compound; theory; remark; electron barrier height [eV]
amorphous Si2Y2O7 on InGaAs2; ML-r2SCAN with hybrid band edges; "a learned potential made the glass; this method failed a lab check"; 3.55
amorphous Hf0.6Tm0.4O1.8 on Si; ML-r2SCAN with hybrid band edges; "a learned potential made the glass; this method failed a lab check; 4f levels left out"; 1.65
amorphous GaYO3 on a GaN substrate; ML-r2SCAN with hybrid band edges; "a learned potential made the glass; this method failed a lab check"; 0.98
amorphous B0.8Ba0.2O1.4 on an AlGaAs2 substrate; ML-r2SCAN with hybrid band edges; "a learned potential made the glass; this method failed a lab check"; 2.18
amorphous ZnO on 4H-SiC; ML-r2SCAN with hybrid band edges; "a learned potential made the glass; this method failed a lab check"; -1.85
amorphous Zr0.6Tm0.4O1.8 on a 4H-SiC substrate; ML-r2SCAN with hybrid band edges; "a learned potential made the glass; this method failed a lab check; 4f levels left out"; 0.34
amorphous Al0.5Si0.5N1.17 on Si; ML-r2SCAN with hybrid band edges; "a learned potential made the glass; this method failed a lab check"; 1.26
amorphous La0.5Tm0.5O0.91N0.39 on GaN; ML-r2SCAN with hybrid band edges; "a learned potential made the glass; this method failed a lab check; 4f levels left out"; 0.82
amorphous HfO1.71N0.19 on a Ge substrate; ML-r2SCAN with hybrid band edges; "a learned potential made the glass; this method failed a lab check"; 2.39
amorphous Hf0.9Si0.1O2 on a GaSb substrate; ML-r2SCAN with hybrid band edges; "a learned potential made the glass; this method failed a lab check"; 2.46
amorphous Ta0.7Mg0.3O2.05 on a GaSb substrate; ML-r2SCAN with hybrid band edges; "a learned potential made the glass; this method failed a lab check"; 1.69
amorphous Si0.6Dy0.4O1.8 on a single-layer WS2 substrate; ML-r2SCAN with hybrid band edges; "a learned potential made the glass; this method failed a lab check; 4f levels left out"; 2.46
amorphous BLaO3 on 3C-SiC; ML-r2SCAN with hybrid band edges; "a learned potential made the glass; this method failed a lab check"; 3.40
amorphous Nb0.6Sc0.4O2.1 on a single-layer MoSe2 substrate; ML-r2SCAN with hybrid band edges; "a learned potential made the glass; this method failed a lab check"; 0.54
amorphous Zn0.9Tm0.1O1.05 on GaN; ML-r2SCAN with hybrid band edges; "a learned potential made the glass; this method failed a lab check; 4f levels left out"; -0.56
amorphous Sc0.7Al0.3O1.5 on GaN; ML-r2SCAN with hybrid band edges; "a learned potential made the glass; this method failed a lab check"; 2.00
amorphous Y0.6Hf0.4Se1.7 on 4H-SiC; ML-r2SCAN with hybrid band edges; "a learned potential made the glass; this method failed a lab check"; 0.13
amorphous Ga0.7Sc0.3O1.5 on 4H-SiC; ML-r2SCAN with hybrid band edges; "a learned potential made the glass; this method failed a lab check"; -0.39
amorphous Y0.9Al0.1O1.5 on GaSb; ML-r2SCAN with hybrid band edges; "a learned potential made the glass; this method failed a lab check"; 2.14
amorphous Hf0.6Al0.4O1.8 on a single-layer MoS2 substrate; ML-r2SCAN with hybrid band edges; "a learned potential made the glass; this method failed a lab check"; 2.39
amorphous La2O3 on an In2AsP substrate; ML-r2SCAN with hybrid band edges; "a learned potential made the glass; this method failed a lab check"; 2.87
amorphous Nb2Ti2O9 on a Ge substrate; ML-r2SCAN with hybrid band edges; "a learned potential made the glass; this method failed a lab check"; 1.08
amorphous Nb2Si2O9 on a GaAs substrate; ML-r2SCAN with hybrid band edges; "a learned potential made the glass; this method failed a lab check"; 1.09
amorphous Ge2Nb2O9 on monolayer WSe2; ML-r2SCAN with hybrid band edges; "a learned potential made the glass; this method failed a lab check"; -0.07